Estimated by a model fitted to DFT

ML-estimated HSE06 run on diamond cubic Si (Fd-3m), interstitial Li next to interstitial Na finished: binding energy (positive if they attract) (Li_i(+1) + Na_i(+1) + 2 e⁻ → Li_i–Na_i(0)) = 0 eV
ML-predicted HSE06 run on monoclinic HfO2 (P21/c), Cd on Hf's site next to N on O's site finished: binding energy (positive if they attract) (Cd_Hf(0) + N_O(+5) → Cd_Hf–N_O(+5)) = 1.95 eV
surrogate HSE06 run on 3C-carborundum (F-43m), Sc_C–H_i pair (remark: shallow levels aren't counted) finished: transition level above valence band (+2/+1) = 0.66 eV
ML-predicted HSE06 run on alpha-aluminium oxide (R-3c), Be_Al–V_Al pair (remark: shallow levels aren't counted) finished: transition level above valence band (+2/+1) = 0.7 eV
ML-HSE06 run on tetragonal SrTiO3 (I4/mcm), Ba on Ti's site next to Y on Sr's site (remark: shallow levels aren't counted) finished: transition level above valence band (+1/-1) = 1.35 eV
ML-estimated HSE06 run on cassiterite (tin(IV) oxide), S_O–Sb_Sn pair finished: binding energy (positive if they attract) (S_O(0) + Sb_Sn(+1) → S_O–Sb_Sn(+1)) = 0.01 eV
surrogate HSE06 run on m-zirconium oxide, Ag_Zr–Be_i pair finished: binding energy (positive if they attract) (between neutral defects) = 7.57 eV
estimated HSE06 run on bixbyite indium sesquioxide (Ia-3), Mo_In–Cu_i pair finished: binding energy (positive if they attract) (Mo_In(+3) + Cu_i(+1) → Mo_In–Cu_i(+4)) = -0.93 eV
ML-predicted HSE06 run on zinc-blende InP (F-43m), Sr on In's site next to interstitial vanadium (V, which isn't a vacancy) finished: binding energy (positive if they attract) (Sr_In(-1) + vanadium_i(+3) → Sr_In–vanadium_i(+2)) = 1.24 eV
ML-estimated HSE06 run on alpha-gallium mononitride, F_N–Ga_i pair finished: binding energy (positive if they attract) (F_N(0) + Ga_i(+1) + 2 e⁻ → F_N–Ga_i(-1)) = 2.03 eV
estimated HSE06 run on α-quartz silicon(IV) oxide (P3_221), P_Si–Te_O pair finished: binding energy (positive if they attract) (P_Si(+1) + Te_O(+1) → P_Si–Te_O(+2)) = -0.7 eV
ML-HSE06 run on hexagonal La2O3 (P-3m1), Ge on La's site next to In on La's site finished: binding energy (positive if they attract) (Ge_La(+1) + In_La(0) → Ge_La–In_La(+1)) = 0.32 eV
surrogate HSE06 run on alpha-quartz GeO2 (P3121), Ti on Ge's site next to interstitial F finished: binding energy (positive if they attract) (Fermi level at mid-gap) = 0.44 eV
ML-HSE06 run on β-gallia, Ca_Ga–Mn_Ga pair finished: binding energy (positive if they attract) (Ca_Ga(-1) + Mn_Ga(+1) → Ca_Ga–Mn_Ga(0)) = 0.61 eV
ML-HSE06 run on hafnium zirconate (HfZrO4) (Pc), Ba_Hf–Lu_Hf pair, ordered alloy phase finished: binding energy (positive if they attract) (Ba_Hf(+1) + Lu_Hf(-1) → Ba_Hf–Lu_Hf(0)) = 0.31 eV
ML-predicted HSE06 run on zinc-blende SiGe, Be_i–C_i pair, ordered alloy phase finished: binding energy (positive if they attract) (Be_i(0) + C_i(0) → Be_i–C_i(0)) = 1.83 eV